Machine-learning estimates, not calculations

ZrO2, interstitial Ru atom in charge state +2, tetragonal
functional: estimated r2SCAN
kinetic barrier to long-range diffusion: 2.89 eV

HfO2 in Pca21, P_Hf bound to a nearest-neighbour Hf vacancy [-3], polar orthorhombic
functional: ML-r2SCAN
long-range migration barrier: 3.57 eV